Estimates for ideal, clean interfaces

Formula; Functional; Remark; Ideal work of separation [J/m^2]
Ni2In3(01-11) (P-3m1) covered by TiB2(10-11) (P6/mmm); ML-estimated r2SCAN+rVV10; -; 2.3
Pt2B(0001) (P63/mmc) covered by TiSi2(010) (Cmcm); ML-estimated r2SCAN+rVV10; -; 3.95
Mo(100) (Im-3m) covered by ZrTe(11-20) (P-6m2); ML-estimated r2SCAN+rVV10; -; 3.13
TiSi(110) (Pnma) covered by NbB(001) (Cmcm); ML-estimated r2SCAN+rVV10; -; 3.64
Pmc21 AlGaN2(010) [wurtzite (10-10)] on R-3m SrNiF6(11-20); ML-estimated r2SCAN+rVV10; -; 1.1
interface between CuAu(101) and olivine-structured BeAl2O4(101); ML-estimated r2SCAN+rVV10; this method failed a lab check: a work of adhesion's change between two substrates; 1.1
R-3m RbYS2(0001) on R-3m RbNdS2(0001); ML-estimated r2SCAN+rVV10; -; 1.11
Fm-3m TiN(100) on C2/m BiSe2(100); ML-estimated r2SCAN+rVV10; this method failed a lab check: work of separation; 1
Mo3B2(100) (P4/mbm) covered by ScGe2(001) (Cmcm); ML-estimated r2SCAN+rVV10; -; 3.68
RuP2(101) (Pnnm) covered by V3B2(100) (P4/mbm); ML-estimated r2SCAN+rVV10; this method failed a lab check: work of separation; 4.64
P63/mmc Zr(0001) on Fd-3m ZnGa2O4(111); ML-estimated r2SCAN+rVV10; this method failed a lab check: work of separation; 3.96
CdSnP2(101) (I-42d) covered by Co2B(211) (I4/mcm); ML-estimated r2SCAN+rVV10; this method failed a lab check: work of separation; 2.25
NaCl(110) (Fm-3m) covered by Co2FeSi(110) (Fm-3m); ML-estimated r2SCAN+rVV10; this method failed a lab check: work of separation; 0.8
Co2FeSi(111) (Fm-3m) covered by Zr5Te6(10-10) (P-3m1); ML-estimated r2SCAN+rVV10; -; 2.87
P-62m Pt2Ge(11-21) on Fd-3m SrPd2(111); ML-estimated r2SCAN+rVV10; -; 2.49
P63/mmc Ru(10-10) on C2/m MgV2O6(001); ML-estimated r2SCAN+rVV10; this method failed a lab check: work of separation; 1.5
Ta2C(01-11) (P-3m1) covered by Mg(0001) (P63/mmc); ML-estimated r2SCAN+rVV10; -; 2.59
Hf2S(10-12) (P63/mmc) covered by Mo5Si3(110) (I4/mcm); ML-estimated r2SCAN+rVV10; -; 3.66
Ba(110) on MoO3(100) (molybdite structure); ML-estimated r2SCAN+rVV10; this method failed a lab check: a work of adhesion's change between two substrates; 3.84
LaSF(001) (P4/nmm) covered by NdScO3(100) (Pnma); ML-estimated r2SCAN+rVV10; -; 0.94
SbI3(0001) (R-3) covered by Si(100) (Fd-3m); ML-estimated r2SCAN+rVV10; -; 0.7
AlAs(110) (F-43m) covered by Gd3BiO3(100) (C2/m); ML-estimated r2SCAN+rVV10; -; 1.44
Cmcm AgCuS(010) on Pm-3m ScF3(100); ML-estimated r2SCAN+rVV10; -; 0.6
Lu2Si2O7(010) (C2/m) covered by IrO2(101) (P42/mnm); ML-estimated r2SCAN+rVV10; this method failed a lab check: work of separation; 1.11